## NiIrPt (P4/nmm), (111) surface
ML-r²SCAN+rVV10 results
surface energy σ: 2.50 J/m²

## Pd3As2P4 (Pbca), (100) surface
ML-r2SCAN meta-GGA results
surface energy σ: 0.84 J/m²

## AlHf2Zn2 (100) surface (P4/mbm)
ML-r2SCAN meta-GGA results
surface energy σ: 1.95 J/m²

## GaHf3N2 (011) surface (Immm)
ML-r2SCAN meta-GGA results
surface energy σ: 1.94 J/m²

## FeMn3Ge (R3m), (11-20) surface
ML-r2SCAN meta-GGA results
surface energy σ: 1.45 J/m²

## AsRbTe2 (102) surface (P4/nmm)
ML-r²SCAN+rVV10 results
surface energy σ: 0.25 J/m²

## C3Hf9Mn3N (10-11) surface (P6322)
ML-r2SCAN meta-GGA results
surface energy σ: 2.26 J/m²

## In3PdSn (001) surface (C2/m)
ML-r2SCAN meta-GGA results
surface energy σ: 0.51 J/m²

## LaPt2Rh (P63/mmc), (10-10) surface
ML-r2SCAN meta-GGA results
surface energy σ: 1.53 J/m²

## Mn2Al3Ag2Pt9 (P-62m), (21-30) surface
ML-r2SCAN meta-GGA results
surface energy σ: 1.69 J/m²

## Sc2AuGa (P4/mmm), (102) surface
ML-r2SCAN meta-GGA results
surface energy σ: 1.24 J/m²

## SrSc2NbO5N (P1), (112) surface
ML-r2SCAN meta-GGA results
surface energy σ: 1.25 J/m²